## ZrTa₅H₅(401̄) (C2/m, monoclinic)
ML-r²SCAN results
r2SCAN-calculated adsorption energy E_ads for CO: -3.02 eV

## BaSi₇Sb₁₀ (P1, triclinic), barium self-interstitial, in the growth that favours it most
ML-r2SCAN with HSE06 band edges results
remark: further charges may be stable
midgap formation energy: 2.97 eV